The numbers that follow are not calculations or measurements: all are machine-learned estimates of what the specified method would give. Some random noise has been added.

System: a single Mo interstitial at the plane of contact between Au and Ge(001) (remark: an idealized interface); functional: ML-predicted r2SCAN; interfacial dopant segregation energy: about -2.0 eV.
If ML-predicted r2SCAN is used for Ge on the Si sublattice at the interface of Re (hcp) on Si(110) (remark: an idealized interface), the resulting interface segregation energy (lowest-energy interface site minus semiconductor bulk site) is about -0.46 eV.
According to ML-predicted HSE06, the binding energy (cost of moving the two defects far apart, all species neutral) for the 1NN complex of the Sn_Si substitutional defect with Fe at a site normally held by Si in SiGe, ordered as zinc blende (the real alloy is random) equals 0.2 eV.
Evaluating the pairing energy (isolated neutral defects minus neutral pair, positive if bound) for the Li_i defect and Zr at an interstitial site side by side in TiO2 (P42/mnm) with ML-predicted HSE06 gives 0.1 eV.
For the B_Ge substitutional defect at the plane of contact between ZrGe2 (C49) and Ge(110) (remark: an idealized interface), ML-predicted r2SCAN gives the interface segregation energy as 0.0 eV.
If you need the defect-pair binding energy (all species neutral, positive for attraction) for Co on the Ge sublattice as a nearest neighbour of substitutional N in Ge (Fd-3m), ML-predicted HSE06 gives 1.6 eV.
Within the ML-predicted HSE06 approximation, the pair dissociation energy (energy needed to split the neutral pair into isolated neutral defects) for the Re_Ge substitutional defect and one Ru atom in place of a host Ge atom side by side in SiGe takes the value 0.4 eV.
Density functional theory with ML-predicted r2SCAN puts the relaxed work of adhesion for the Ni(111)/α-silicon nitride-type Si3N4(0001) interface after the addition of N at 11.6 atoms per nm² (remark: not checked against measurements) at 1.90 J/m2.
The energy of segregation (dopant at the optimal interface site minus dopant in the semiconductor) obtained with ML-predicted r2SCAN for interstitial Al placed at the RhGe-on-SiGe(110) interface (remark: an idealized interface) is about -2.76 eV.
ML-predicted HSE06 interstitial trapping energy for an extra Ta atom between lattice sites attached to the vacancy-centred BV cluster in Si (Fd-3m) (remark: all defects neutral): 4.1 eV.
For the defect in Si (Fd-3m) made by adding the Cl interstitial to the MgV complex, the trap binding energy (last interstitial only, all species neutral, positive if trapped) at the ML-predicted HSE06 level of theory is about 3.30 eV.
Modelling Te at a site normally held by Si at the interface of Pd5In3 on Si(111) (remark: an idealized interface) with ML-predicted r2SCAN, one finds that the solute segregation energy (energy with the dopant at its preferred interface site less that with it in the semiconductor) is about -1.7 eV.
